Surrogate-model predictions

- α-Al2O3, nearest-neighbor pair of Sr at an Al site and Hf substituting for Al: estimated HSE06 (remark: shallow levels aren't counted) -1/-2 thermodynamic level below the CBM 0.42 eV
- monoclinic HfO2, P at a site normally held by Hf and the Ca-on-Hf substitution on neighbouring sites: ML-HSE06 binding energy (positive if they attract) (Ca_Hf(0) + P_Hf(+1) → Ca_Hf–P_Hf(+1)) 1.07 eV
- Hf0.5Zr0.5O2 in hafnia's polar orthorhombic form, with Hf and Zr in alternate (001) planes, single Sr atom replacing Zr immediately neighbouring an empty Zr lattice site: ML-predicted HSE06 complex binding energy with E_F at mid-gap -0.68 eV